Surrogate-model predictions

estimated r2SCAN+rVV10 run on Pbcn W₂C(010)/R3̄m CdCN₂(011̄2) interface (remark: this method failed a lab check: work of separation) finished: work of separation per unit area = 2.07 J m-2
estimated r2SCAN+rVV10 run on Fm3̄m BaS(100)/P4/nmm PbClF(001) interface finished: work of separation per unit area = 0.31 J m-2
estimated r2SCAN+rVV10 run on Fm3̄m Ag(100)/P3̄m1 BaMg₂Bi₂(0001) interface (remark: this method failed a lab check: work of separation) finished: work of separation per unit area = 1.22 J m-2
estimated r2SCAN+rVV10 run on P42/mnm MoO2(001) on I4/mmm HfH2(101) finished: work of separation per unit area = 2.22 J m-2
estimated r2SCAN+rVV10 run on Fd3̄m LaRh₂(111)/I4/mmm Sr₂ZnN₂(001) interface (remark: this method failed a lab check: work of separation) finished: work of separation per unit area = 1.49 J m-2
estimated r2SCAN+rVV10 run on P6₃/mmc Ru(101̄1)/P4/nmm LaCuOS(101) interface (remark: this method failed a lab check: work of separation) finished: work of separation per unit area = 2.09 J m-2
estimated r2SCAN+rVV10 run on I4/mcm Ta2Ni(110) on Cmc21 Ag5SbS4(110) (remark: this method failed a lab check: work of separation) finished: work of separation per unit area = 3.18 J m-2
estimated r2SCAN+rVV10 run on P4₂/nmc Nb₄O₅(100)/F4̄3m YPtSb(110) interface (remark: this method failed a lab check: work of separation) finished: work of separation per unit area = 2.75 J m-2
estimated r2SCAN+rVV10 run on P2₁/c Ca₃WO₆(101̄)/Pnnm InS(100) interface finished: work of separation per unit area = 0.6 J m-2
estimated r2SCAN+rVV10 run on P-62m TaN(11-20) on Pm-3m Na3OCl(100) (remark: this method failed a lab check: work of separation) finished: work of separation per unit area = 1.27 J m-2
estimated r2SCAN+rVV10 run on Im3̄m Ta(100)/P6̄m2 ZrTe(112̄0) interface finished: work of separation per unit area = 2.64 J m-2
estimated r2SCAN+rVV10 run on P6₂22 TaGe₂(0001)/P3̄m1 Sb₂Te(0001) interface finished: work of separation per unit area = 1.16 J m-2
estimated r2SCAN+rVV10 run on Pm3̄m FeNi₃(111)/P6₃/mmc CuS(0001) interface finished: work of separation per unit area = 2.51 J m-2
estimated r2SCAN+rVV10 run on Fm3̄m ScS(100)/P4̄3m Cu₃VS₄(110) interface (remark: this method failed a lab check: work of separation) finished: work of separation per unit area = 0.81 J m-2
estimated r2SCAN+rVV10 run on F4̄3m AlP(110)/I4/mmm PbF₄(001) interface finished: work of separation per unit area = 2.77 J m-2
estimated r2SCAN+rVV10 run on Fd-3m TiW(100) [bcc (100)] on R-3m RbLuO2(0001) (remark: this method failed a lab check: work of separation) finished: work of separation per unit area = 0.37 J m-2
estimated r2SCAN+rVV10 run on R3̄ CrGeTe₃(0001)/Fm3̄m Rb₂SnCl₆(111) interface finished: work of separation per unit area = 0.25 J m-2
estimated r2SCAN+rVV10 run on P4/nmm SrTiN₂(001)/Fm3̄m Na₂S(111) interface finished: work of separation per unit area = 0.7 J m-2
estimated r2SCAN+rVV10 run on P2₁3 CoSi(100)/Fd3̄m SrPd₂(100) interface finished: work of separation per unit area = 2.58 J m-2
estimated r2SCAN+rVV10 run on P63mc BeO(11-20) on Pmn21 Te2SO7(010) finished: work of separation per unit area = 0.28 J m-2
estimated r2SCAN+rVV10 run on Pnma CaZrO₃(010)/P4̄m2 AlInAs₂(112) [zincblende (110)] interface finished: work of separation per unit area = 0.81 J m-2
estimated r2SCAN+rVV10 run on Fm-3m ScSe(100) on Fm-3m Au(110) finished: work of separation per unit area = 1.86 J m-2
estimated r2SCAN+rVV10 run on P63/mmc Zr2InN(0001) on P63/mmc BN(0001) (remark: this method failed a lab check: work of separation) finished: work of separation per unit area = 0.45 J m-2
estimated r2SCAN+rVV10 run on Fm3̄m Al(111)/Cmcm YGe₃(010) interface finished: work of separation per unit area = 1.89 J m-2